{"compound": "Pt2Te", "space_group": "Pmmn", "method": "ML-r2SCAN+rVV10", "crystal binding energy relative to isolated atoms [eV atom⁻¹]": 5.06}
{"compound": "Ba2BiS4", "space_group": "P21/m", "method": "ML-r2SCAN+rVV10", "crystal binding energy relative to isolated atoms [eV atom⁻¹]": 4.24}
{"compound": "Na7Ga2Ag3Sn2Ge2", "space_group": "Fdd2", "method": "ML-r2SCAN+rVV10", "crystal binding energy relative to isolated atoms [eV atom⁻¹]": 2.60}
{"compound": "K2MoSe4", "space_group": "#5", "method": "ML-r²SCAN", "crystal binding energy relative to isolated atoms [eV atom⁻¹]": 3.41}
{"compound": "Al16In5Au35", "space_group": "#115", "method": "ML-r²SCAN", "crystal binding energy relative to isolated atoms [eV atom⁻¹]": 3.65}
{"compound": "Hf4ZrAl3Zn19Au", "space_group": "#189", "method": "ML-r²SCAN", "crystal binding energy relative to isolated atoms [eV atom⁻¹]": 2.85}
{"compound": "Ba2CaSi6", "space_group": "P6/mmm", "method": "ML-r²SCAN", "crystal binding energy relative to isolated atoms [eV atom⁻¹]": 4.15}
{"compound": "SrScAu2In2", "space_group": "P-3m1", "method": "ML-r²SCAN", "crystal binding energy relative to isolated atoms [eV atom⁻¹]": 3.61}
{"compound": "Ca2GaZn7", "space_group": "P-4m2", "method": "ML-r²SCAN", "crystal binding energy relative to isolated atoms [eV atom⁻¹]": 2.00}
{"compound": "NbNiPt3", "space_group": "#12", "method": "ML-r²SCAN", "crystal binding energy relative to isolated atoms [eV atom⁻¹]": 6.15}
{"compound": "CsLiBe2I3Br3", "space_group": "#1", "method": "ML-r2SCAN+rVV10", "crystal binding energy relative to isolated atoms [eV atom⁻¹]": 3.13}
{"compound": "Ti6NiPb2", "space_group": "#189", "method": "ML-r²SCAN", "crystal binding energy relative to isolated atoms [eV atom⁻¹]": 4.39}
{"compound": "BeGa2S4", "space_group": "I-4", "method": "ML-r²SCAN", "crystal binding energy relative to isolated atoms [eV atom⁻¹]": 3.97}
{"compound": "Cu3AlCr8Te16", "space_group": "#160", "method": "ML-r²SCAN", "crystal binding energy relative to isolated atoms [eV atom⁻¹]": 3.30}
{"compound": "Y2NbCoGe2", "space_group": "#26", "method": "ML-r²SCAN", "crystal binding energy relative to isolated atoms [eV atom⁻¹]": 5.20}
{"compound": "Cu4Fe5", "space_group": "#123", "method": "ML-r2SCAN+rVV10", "crystal binding energy relative to isolated atoms [eV atom⁻¹]": 4.47}
{"compound": "Hf4CuY", "space_group": "#123", "method": "ML-r²SCAN", "crystal binding energy relative to isolated atoms [eV atom⁻¹]": 5.66}
{"compound": "Ba4Zn3Ga", "space_group": "#25", "method": "ML-r²SCAN", "crystal binding energy relative to isolated atoms [eV atom⁻¹]": 2.18}
{"compound": "AuRhTe4", "space_group": "#63", "method": "ML-r2SCAN+rVV10", "crystal binding energy relative to isolated atoms [eV atom⁻¹]": 3.50}
{"compound": "TaGa15Sn35Pt28", "space_group": "#13", "method": "ML-r²SCAN", "crystal binding energy relative to isolated atoms [eV atom⁻¹]": 4.61}
{"compound": "Mo4MnSi2", "space_group": "#12", "method": "ML-r²SCAN", "crystal binding energy relative to isolated atoms [eV atom⁻¹]": 5.24}
{"compound": "MgIn4", "space_group": "#12", "method": "ML-r²SCAN", "crystal binding energy relative to isolated atoms [eV atom⁻¹]": 2.26}
{"compound": "TaBiO4", "space_group": "#15", "method": "ML-r²SCAN", "crystal binding energy relative to isolated atoms [eV atom⁻¹]": 6.00}
{"compound": "NdAl20Cd2CuO34", "space_group": "R-3m", "method": "ML-r²SCAN", "crystal binding energy relative to isolated atoms [eV atom⁻¹]": 6.17}
{"compound": "Ti4NiZr2H7", "space_group": "#71", "method": "ML-r²SCAN", "crystal binding energy relative to isolated atoms [eV atom⁻¹]": 4.20}
{"compound": "RbSnAsSe", "space_group": "#6", "method": "ML-r²SCAN", "crystal binding energy relative to isolated atoms [eV atom⁻¹]": 2.98}
{"compound": "P2TeSe2", "space_group": "#160", "method": "ML-r²SCAN", "crystal binding energy relative to isolated atoms [eV atom⁻¹]": 2.78}
{"compound": "Ba2P2Se5", "space_group": "#4", "method": "ML-r2SCAN+rVV10", "crystal binding energy relative to isolated atoms [eV atom⁻¹]": 4.02}
{"compound": "NbTlSe3Br4", "space_group": "P63", "method": "ML-r2SCAN+rVV10", "crystal binding energy relative to isolated atoms [eV atom⁻¹]": 3.36}
{"compound": "Cs5TlF6", "space_group": "#12", "method": "ML-r2SCAN+rVV10", "crystal binding energy relative to isolated atoms [eV atom⁻¹]": 3.70}
{"compound": "Rb2ZnSnH6", "space_group": "#186", "method": "ML-r²SCAN", "crystal binding energy relative to isolated atoms [eV atom⁻¹]": 2.19}
{"compound": "Y4MoO9", "space_group": "#70", "method": "ML-r²SCAN", "crystal binding energy relative to isolated atoms [eV atom⁻¹]": 6.82}